ML-HSE06+SOC gives Si0.8125Ge0.15625Sn0.03125/AlP0.1875As0.8125, pseudomorphic on Si0.8125Ge0.1875(001) (remark: this method failed a lab check) a valence band offset ΔEv (positive if lower in AlAs0.8125P0.1875) of 0.46 eV.
ML-HSE06+SOC gives GaP/AlSb0.3125P0.6875, pseudomorphic on GaAs(001) (remark: this method failed a lab check) a valence band offset ΔEv (positive if lower in AlP0.6875Sb0.3125) of -0.12 eV.
ML-HSE06+SOC gives GaAs/Al0.0625Ga0.9375As0.25P0.75 on GaP(001) (remark: this method failed a lab check) a valence band offset ΔEv (positive if lower in Al0.0625Ga0.9375As0.25P0.75) of 0.55 eV.
ML-HSE06+SOC predicts that GaP0.5As0.5/GaP0.875As0.125, pseudomorphic on Al0.25Ga0.75P(001) (remark: this method failed a lab check) has a valence band offset ΔEv (positive if lower in GaAs0.125P0.875) of 0.29 eV.
ML-HSE06+SOC gives In0.25Al0.125Ga0.625N/Ga0.875In0.125N, pseudomorphic on GaN(0001) (remark: this method failed a lab check) a valence band offset ΔEv (positive if lower in In0.125Ga0.875N) of 0.04 eV.
ML-HSE06+SOC gives Sn0.0625Ge0.9375/Sn0.03125Ge0.96875, pseudomorphic on InP(001) (remark: this method failed a lab check) a valence band offset ΔEv (positive if lower in Ge0.96875Sn0.03125) of 0.01 eV.
ML-HSE06+SOC gives Al0.9375In0.0625P/In0.375Ga0.625As0.875P0.125, pseudomorphic on GaAs(001) (remark: this method failed a lab check) a valence band offset ΔEv (positive if lower in In0.375Ga0.625As0.875P0.125) of -0.96 eV.
ML-HSE06+SOC predicts that InP/GaAs0.0625Sb0.9375 on AlSb(001) (remark: this method failed a lab check) has a valence band offset ΔEv (positive if lower in GaAs0.0625Sb0.9375) of -0.76 eV.
ML-HSE06+SOC gives Ga0.5625In0.4375Sb/Ga0.5In0.5Sb, pseudomorphic on In0.125Al0.875Sb(001) (remark: this method failed a lab check) a valence band offset ΔEv (positive if lower in In0.5Ga0.5Sb) of -0.02 eV.
ML-HSE06+SOC predicts that Zn0.75Mg0.25Te/CdSe0.5Te0.5 on CdTe(001) (remark: this method failed a lab check) has a valence band offset ΔEv (positive if lower in CdSe0.5Te0.5) of 0.18 eV.
ML-HSE06+SOC gives Al0.625Ga0.375As0.5Sb0.5/Ga0.0625In0.9375P, pseudomorphic on GaAs0.0625Sb0.9375(001) (remark: this method failed a lab check) a valence band offset ΔEv (positive if lower in In0.9375Ga0.0625P) of 0.40 eV.
ML-HSE06+SOC gives Zn0.875Hg0.125Se/Ge, pseudomorphic on ZnSe0.9375Te0.0625(110) (remark: this method failed a lab check) a valence band offset ΔEv (positive if lower in Ge) of -1.32 eV.
ML-HSE06+SOC predicts that In0.8125Ga0.1875As0.625Sb0.375/InSb on Hg0.5Zn0.5Te(110) (remark: this method failed a lab check) has a valence band offset ΔEv (positive if lower in InSb) of -0.44 eV.
ML-HSE06+SOC gives In0.3125Ga0.6875As0.5Sb0.5/Al0.1875Ga0.8125As0.0625Sb0.9375, pseudomorphic on InP(001) (remark: this method failed a lab check) a valence band offset ΔEv (positive if lower in Al0.1875Ga0.8125As0.0625Sb0.9375) of -0.22 eV.
ML-HSE06+SOC gives CdTe/In0.6875Al0.3125As on InAs(001) (remark: this method failed a lab check) a valence band offset ΔEv (positive if lower in In0.6875Al0.3125As) of 0.20 eV.
ML-HSE06+SOC predicts that InP0.5As0.5/InP0.5625As0.4375, pseudomorphic on GaSb(001) (remark: this method failed a lab check) has a valence band offset ΔEv (positive if lower in InAs0.4375P0.5625) of 0.01 eV.